Estimated by a model fitted to DFT

crystal  symmetry  case  theory  remark  result
monoclinic hafnium(IV) oxide  -  phosphorus–iron defect pair (P(Hf)–Fe(i))  ML-HSE06  -  binding energy (positive if they attract) (Fermi level at the conduction band's bottom) 1.28 eV
rutile germanium(IV) oxide  P42/mnm, tetragonal  gallium–tellurium defect pair (Ga(Ge)–Te(O))  surrogate HSE06  -  binding energy (positive if they attract) (Ga_Ge(-1) + Te_O(+1) → Ga_Ge–Te_O(0)) 0.77 eV
anatase titanium(IV) oxide  -  magnesium–copper defect pair (Mg(Ti)–Cu(i))  estimated HSE06  shallow levels aren't counted  transition level below conduction band (+3/+2) 3.01 eV
θ-aluminum(III) oxide  C2/m, monoclinic  molybdenum–iron defect pair (Mo(Al)–Fe(i))  surrogate HSE06  shallow levels aren't counted  transition level above valence band (+2/+1) 2.8 eV
rock salt zirconium(III) nitride  -  zirconium-vacancy-assisted migration of zirconium-site boron  ML-r2SCAN  -  migration barrier 3.07 eV
ZB gallium monoarsenide  -  lanthanum–tantalum defect pair (La(Ga)–Ta(Ga))  ML-HSE06  -  binding energy (positive if they attract) (La_Ga(0) + Ta_Ga(+1) → La_Ga–Ta_Ga(+1)) 0.12 eV
wurtzite gallium mononitride  -  iron–sodium defect pair (Fe(Ga)–Na(Ga))  surrogate HSE06  shallow levels aren't counted  transition level above valence band (-1/-2) 1.32 eV
red copper oxide  Pn-3m, cubic  aluminum–nickel defect pair (Al(Cu)–Ni(Cu))  surrogate HSE06  -  binding energy (positive if they attract) (Fermi level at the conduction band's bottom) 0.01 eV
carbon  Fd-3m, cubic  silver substitutional adjacent to a vanadium interstitial  ML-predicted HSE06  shallow levels aren't counted  transition level above valence band (-1/-2) 4.17 eV
ceria (ceric oxide)  -  beryllium–vacancy defect pair (Be(Ce)–V(O))  ML-estimated HSE06  -  binding energy (positive if they attract) (between neutral defects) 4.59 eV
rhombohedral lanthanum aluminium oxide  R-3c, rhombohedral  carbon–vacancy defect pair (C(La)–V(O))  ML-estimated HSE06  -  binding energy (positive if they attract) (C_La(-1) + v_O(+2) → C_La–v_O(+1)) 1.45 eV
hafnium zirconate  Pc, monoclinic  calcium–iron defect pair (Ca(Zr)–Fe(Zr)), alloy in an ordered configuration  ML-HSE06  shallow levels aren't counted  transition level above valence band (-1/-2) 1.55 eV
monoclinic ZrO2  P21/c  As on Zr's site next to Te on O's site  ML-predicted HSE06  shallow levels aren't counted  transition level below conduction band (+7/+5) 4.88 eV
α-tin(II) oxide  P4/nmm, tetragonal  beryllium–lanthanum defect pair (Be(Sn)–La(Sn))  surrogate HSE06  -  binding energy (positive if they attract) (between neutral defects) 0.83 eV
2H-aluminium nitride  -  arsenic–indium defect pair (As(N)–In(Al))  estimated HSE06  -  binding energy (positive if they attract) (between neutral defects) -0.07 eV
wurtzite BeO  P63mc  Ag on Be's site next to B on Be's site  surrogate HSE06  -  binding energy (positive if they attract) (between neutral defects) 6.56 eV